Source of all values: a machine-learned model estimating the named method's output, not calculations or measurements. Some random noise has been added.

ML-estimated DFT-HSE06 predicts the binding energy (positive if they attract) (between neutral defects) for W_Hf–H_i in ZrHfO4 (Pc, ordered alloy structure) to be 3.6 eV.
Question: For the Ta_Si-W_i complex in Si, what is the binding energy (positive if they attract) (between neutral defects) in ML-estimated DFT-HSE06? Answer: 1.5 eV.
For reference, the ML-estimated r2SCAN+rVV10 interfacial work of separation for molybdenum(110)/lanthanum oxychloride (001) (matlockite type) with an amount of O equivalent to 0.92 ML between film and substrate (remark: this method failed a lab check: a work of adhesion's change between two substrates) is about 0.7 J m-2.
For Sc3Si5 on germanium(100) with Si on the Ge sublattice at the interface (remark: an idealized interface), the dopant segregation energy (positive if the dopant prefers the semiconductor interior to every interface site) at the ML-estimated DFT-r2SCAN level of theory is 0.1 eV.
Modelling a pair made of Ca-site Ge and Ca-site Ba (Ge_Ca–Ba_Ca) in fluorite CaF2 with ML-estimated DFT-HSE06, one finds that the E_bind (neutral defects, positive = bound) is 1.34 eV.
The interfacial dopant segregation energy obtained with ML-estimated DFT-r2SCAN for interstitial vanadium at the buried interface of tin-covered silicon(100) (remark: an idealized interface) is -1.1 eV.
For reference, the ML-estimated DFT-r2SCAN segregation energy per dopant atom for Zn on a host lattice site at the interface that silicon(100) forms with Rh2Ge (Co2Si type) (remark: an idealized interface) is -2.3 eV.
